ML-r²SCAN+rVV10 predicts that the Mo1 Ni1 Ti1 (031) surface (space group Cmcm) has a specific surface energy of 2.81 J/m^2.
ML-DD-RSH-CAM with spin-orbit coupling gives Ga5 O20 Sc3 Zn8 (space group P1) an estimated band gap E$_{g}$ of 5.25 eV.
ML-r²SCAN with HSE06 band edges predicts that the interface between VPd$_{3}$ and Si(100), with segregated O (remark: this method failed a lab check) has a barrier height Φ$_{Bn}$ of 0.64 eV.
ML-r2SCAN gives NdSiAg3SeF8 (space group P4/nmm) a formation enthalpy of -2.64 eV/atom.